Q: What does ML-DFT-r2SCAN give for NiNd₂Ge₂ [C2/m, no. 12] (remark: 4f moments left out)?
A: The magnetic energy difference ΔE = E_other − E_FM (lowest-energy other order) is 3 meV per magnetic atom.